Q: What does ML-r²SCAN+rVV10 with HSE06 band edges give for a nitrogen dopant on a selenium site (NSe) in triclinic As2Se3 [No. 2] (remark: further charges may be stable)?
A: The donor level (+/0) above E_v is 0.36 eV.

Q: What does ML-r²SCAN+rVV10 with HSE06 band edges give for C on Bi's site in Sr3BiN [Pm-3m] (remark: further charges may be stable)?
A: The donor level (+/0) above E_v is 0.15 eV.

Q: What does ML-r²SCAN with HSE06 band edges give for interstitial H in Cu2CdGeSe3S [Cm] (remark: further charges may be stable)?
A: The donor level (+/0) above E_v is 1.00 eV.

Task: estimate the ML-r²SCAN+rVV10 with HSE06 band edges result for interstitial In in ZnIn2SnP4 [P-42m] (remark: further charges may be stable).
Answer: donor level (+/0) above E_v 1.30 eV

Task: estimate the ML-r²SCAN with HSE06 band edges result for a tungsten self-interstitial (W_{i}) in cation-ordered wurtzite WZn3N4 (remark: further charges may be stable).
Answer: donor level (+/0) above E_v 2.66 eV

Task: estimate the ML-r²SCAN+rVV10 with HSE06 band edges result for a sulfur antisite on the lutetium site (SLu) in orthorhombic CuLuCaSeS2 [No. 63] (remark: further charges may be stable).
Answer: donor level (+/0) above E_v 0.40 eV

Q: What does ML-r²SCAN with HSE06 band edges give for an indium dopant on a cadmium site (InCd) in orthorhombic GaCdClN [No. 29] (remark: further charges may be stable)?
A: The donor level (+/0) above E_v is 1.51 eV.

Q: What does ML-r²SCAN with HSE06 band edges give for a vacancy on the oxygen sublattice (VO) in rhombohedral TlSeO4 [No. 148] (remark: further charges may be stable)?
A: The donor level (+/0) above E_v is 0.91 eV.

Task: estimate the ML-HSE06 result for a fluorine dopant on an oxygen site (FO) in rhombohedral CuYO2 [No. 166] (remark: further charges may be stable).
Answer: donor level (+/0) above E_v 2.63 eV

Q: What does ML-r²SCAN with HSE06 band edges give for a selenium dopant on an arsenic site (SeAs) in löllingite (FeAs2) (remark: further charges may be stable)?
A: The donor level (+/0) above E_v is 1.05 eV.

Q: What does ML-HSE06 give for a chlorine dopant on an oxygen site (ClO) in monoclinic Mg4SrO5 [No. 12] (remark: further charges may be stable)?
A: The donor level (+/0) above E_v is 5.38 eV.

Task: estimate the ML-r²SCAN+rVV10 with HSE06 band edges result for an antimony dopant on a sodium site (SbNa) in trigonal LaNa3As2 [No. 164] (remark: further charges may be stable).
Answer: donor level (+/0) above E_v 0.81 eV